Estimated by a model fitted to DFT

{"compound": "hexagonal La₁₀Si₈O₃(101̄0)/L12 HfIr₃(111) stack", "method": "ML-estimated r2SCAN+rVV10", "work per unit area to separate the interface into two free surfaces [J/m^2]": 3.46}
{"compound": "hexagonal Pm(0001)/trigonal Ta₂C(0001) stack", "method": "ML-estimated r2SCAN+rVV10", "work per unit area to separate the interface into two free surfaces [J/m^2]": 3.3}